Output of a DFT surrogate for possibly hypothetical materials (not simulated directly).

ML-r²SCAN gives YTi₄Mg [P4/mmm] an interband ε_2 at 0.75 eV of 42.8.
ML-r²SCAN gives Y₂La₅ [Ibam] an interband ε_2 at 0.75 eV of 57.
ML-r²SCAN predicts that ScAgSn₂ [Pmm2] has an interband ε_2 at 0.75 eV of 54.
ML-r²SCAN gives Sc₄MgCu₃ [Im3̄m] an interband ε_2 at 0.75 eV of 31.6.